compound, space group, system, functional, ionization potential [eV]
triclinic Al4Nb2O11 (001), P-1, from the bulk band edges, ML-HSE06, 8.47
cubic MgRh2S4 (111), Fd-3m, from the bulk band edges, ML-HSE06, 4.99
tetragonal Au3In3SiTe8 (100), P-4, from the bulk band edges, ML-HSE06, 5.35
triclinic Y6TcI10 (010), P-1, from the bulk band edges, ML-r2SCAN+rVV10, 4.04
rhombohedral Mg4Se3S (11-20), R3m, from the bulk band edges, ML-r2SCAN+rVV10, 6.51
monoclinic NaPb2IO6 (110), P2_1/c, from the bulk band edges, ML-HSE06, 6.27
triclinic Ra3Ga4O9 (001), P-1, from the bulk band edges, ML-HSE06, 6.04
orthorhombic Ba2Sc2O5 (041), Pbam, from the bulk band edges, ML-HSE06, 4.85
AgIn2BiSe2, I-4m2, "(001) surface, from the bulk band edges", ML-r2SCAN+rVV10, 4.95
triclinic C18H28Br4N4O10S2Zn (1-10), P-1, from the bulk band edges, ML-HSE06, 6.61
trigonal BaZn2As2 (10-10), P-3m1, from the bulk band edges, ML-r2SCAN+rVV10, 2.63
hexagonal NaInO2 (11-20), P6_3/mmc, from the bulk band edges, ML-HSE06, 6.25